Surrogate-model predictions for real and hypothetical materials (not first-principles results):

ML-r²SCAN gives a (111)-oriented surface of NbNi4Ir [F-43m] a surface energy γ of 2.54 J m-2.
ML-r2SCAN+rVV10 predicts that the (100) surface of Rb2CeCl5 [Pnma] (from the bulk band edges) has an ionization potential of 4.40 eV.
ML-r2SCAN+rVV10 predicts that a (11-20)-oriented surface of LiCdSBr [P3m1] has a surface energy γ of 0.40 J m-2.
ML-G0W0 with spin-orbit coupling gives Ba2SrCa9Ge2Se10S4 [P2/m] a predicted Eg of 2.82 eV.
ML-HSE06 with spin–orbit coupling gives ZnS0.25Se0.6875Te0.0625/Hg0.625Zn0.375Se on InP(001) (remark: this method failed a lab check) a barrier height for electrons going from ZnS0.25Se0.6875Te0.0625 to Hg0.625Zn0.375Se of -1.26 eV.
ML-r2SCAN on a learned potential's paths gives V_Se migration in ZnNb2Se4 [C2/m] (path: the easiest) a migration barrier Em of 1.24 eV.
ML-HSEsol gives SrCd3Si4P8 [Cc] a total (electronic + ionic) dielectric constant of 13.7.
ML-r2SCANh predicts that Zn16Sn15GeP32 [I-4] has a predicted Eg of 1.76 eV.
ML-r²SCAN predicts that MgGa2O2 [P21/m] has a compression modulus of 81 GPa.
ML-r2SCAN with hybrid band edges predicts that WSe2 monolayer covered by a-B0.9Al0.1O1.5 (remark: a learned potential made the glass; this method failed a lab check) has a conduction band discontinuity (barrier for electrons) of 2.70 eV.
ML-r²SCAN gives amorphous Se-Sb-Ga (31 at.% Sb and 12 at.% Ga, balance Se) (remark: a learned potential made the glass) an εs of 24.4.
ML-r²SCAN gives a (112)-oriented surface of YCr2SiC [Cmcm] a workfunction of 3.98 eV.
an ML model of a dielectric-dependent hybrid with spin–orbit coupling gives β-Al0.5In0.5GaO3/β-In0.5Ga1.5O3 on β-Al0.5Ga1.5O3(010) (remark: this method failed a lab check) a barrier height for electrons going from β-Al0.5In0.5GaO3 to β-In0.5Ga1.5O3 of -0.39 eV.
ML-r²SCAN gives Ba2Pt4AgIn3 [P-4m2] a plasma frequency of 4.12 eV.
ML-r2SCAN+rVV10 predicts that K (110) on Ca-ended CaSnO3 (010) (remark: this method failed a lab check) has an interfacial cleavage energy of 0.47 J m-2.
an ML model of the study of adsorption in HSE06+D4 (starting from r2SCAN's structures) predicts that a (101)-oriented surface of LaPtIn6 [P4/mmm] has an E_ads of CO (HSE06+D4) of -1.19 eV.
ML-r2SCAN+rVV10 gives amorphous tantalum aluminum silicon oxide (Ta0.42Al0.39Si0.19O2.015) (remark: a learned potential made the glass) a modulus of elasticity in tension of 93 GPa.
ML-r2SCAN with HSE06's shift predicts that amorphous La91Hf9 oxynitride with 8% N (remark: a learned potential made the glass; this method failed a lab check) has a predicted Tauc gap of 3.54 eV.
ML-r2SCAN+rVV10 with HSE06 band edges gives P63/mmc La(0001) on Cm B4C(010), fit 2 (remark: this method failed a lab check) an n-type Schottky barrier height of 2.17 eV.
ML-r2SCAN+rVV10 predicts that MgAl2GeP4 [I-42m] (temperature: 300) has an isotopically pure average lattice thermal conductivity at room temperature (r2SCAN, BTE) of 37 W/m·K.
ML-r²SCAN predicts that a (11-20)-oriented surface of C8H10O5 [P3m1] has an ionization potential of 6.19 eV.
ML-HSE06 with spin–orbit coupling gives GaAs0.5Sb0.5/In0.75Ga0.25As0.9375P0.0625 on InP(001) (remark: this method failed a lab check) a barrier height for electrons going from GaAs0.5Sb0.5 to In0.75Ga0.25As0.9375P0.0625 of -0.56 eV.
ML-r2SCAN+rVV10 gives a (210)-oriented surface of KSb5O8 [P2/m] a surface energy γ of 0.30 J m-2.
ML-r2SCAN with HSE06 band edges gives ScRh on InAlAs2(110) (remark: this method failed a lab check) an n-type Schottky barrier height of 0.36 eV.